tetragonal ScRuSm2 (P4/mmm, tetragonal) was studied in ML-r2SCAN, where its spin-orbit-corrected formation energy per atom equals -0.21 eV per atom.

rhombohedral VLuIn2O6 (R3, rhombohedral) was studied in ML-r²SCAN+U, where its hole effective mass in the ab plane equals 6.7 m_0.

Within ML-r2SCAN, monoclinic Ni11Cu3Sc4CN3 (C2/m, monoclinic) is found to have a vib. free energy (298 K) of 11 meV/atom.

Within ML-HSE06, monoclinic CuTiLi2O4 (P2/m, monoclinic) is found to have a predicted Eg^dir of 3.35 eV.